Surrogate-model predictions

Compound; Method; Remark; Work of separation [J/m²]
Ce (111)/ZnAl2O4 (001) (spinel structure); ML-estimated r²SCAN+rVV10; this method failed a lab check: a work of adhesion's change between two substrates; 1.9
P2/c MgWO4(110) on Fm-3m MgS(100); ML-estimated r²SCAN+rVV10; -; 0.9
Td-WTe2 (001)/orthorhombic W2C (101); ML-estimated r²SCAN+rVV10; -; 1.8
bcc Na (111)/cubic Sr3SnO (110); ML-estimated r²SCAN+rVV10; -; 0.6
cubic SrCl2 (111)/orthorhombic FeP2 (010); ML-estimated r²SCAN+rVV10; -; 0.3
orthorhombic ScSi (001)/orthorhombic ZnSiN2 (100); ML-estimated r²SCAN+rVV10; this method failed a lab check: work of separation; 2.6
Fm-3m ZrN(100) on I4/mmm OsAl2(101); ML-estimated r²SCAN+rVV10; this method failed a lab check: work of separation; 2.4
anti-ThCr2Si2-type Gd2BiO2 (101)/CsCl-type HoHg (100); ML-estimated r²SCAN+rVV10; -; 2.4
α-Al (100)/cubic TiIr3 (110); ML-estimated r²SCAN+rVV10; -; 5.4
B2 ErMg (111)/hexagonal AlN (0001)A; ML-estimated r²SCAN+rVV10; this method failed a lab check: work of separation; 3.4
Pm-3m TiIr3(100) on Pnma Ni2Ge(001); ML-estimated r²SCAN+rVV10; -; 4.6
Pm-3m ThRh3(111) on P4/mmm TiAl(101); ML-estimated r²SCAN+rVV10; -; 4.4
Ga (010)/GeO2 (110) (rutile structure); ML-estimated r²SCAN+rVV10; this method failed a lab check: a work of adhesion's change between two substrates; 1.5
tetragonal CuInS2 (110)/cubic AgBr (110); ML-estimated r²SCAN+rVV10; -; 0.8
Fm-3m Co2MnSi(110) on P-3m1 Ta2C(01-11); ML-estimated r²SCAN+rVV10; -; 3.8
Os (0001)/Ti-terminated Ti2AlN (0001) (211 MAX structure); ML-estimated r²SCAN+rVV10; this method has passed no lab check, and failed one on pairs that react; 6